# Approximate values from a learned model for known or invented materials (not first-principles results)

Q: What does ML-HSE06 hybrid DFT give for PbNOF5 (space group P1)?
A: The predicted band gap is 4.49 eV.

Q: What does ML-r²SCAN+rVV10 with HSE06 band edges give for 1L HfSe2 supported on Pd(111) (remark: this method failed a lab check)?
A: The electron barrier is 0.40 eV.

Task: estimate the ML-r²SCAN+rVV10 with HSE06 band edges result for the orthorhombic SiS2(110)/hexagonal MoSe2(0001) interface, fit 2.
Answer: valence offset (film less substrate) -1.60 eV

Q: What does ML-r2SCAN meta-GGA give for amorphous SiO2/HfO2 with a mixed-oxide dipole layer (75% Li, 25% Nb) (remark: a learned potential made the glass; this method failed a lab check; the HfO2 is largely crystalline)?
A: The threshold shift is -0.805 V.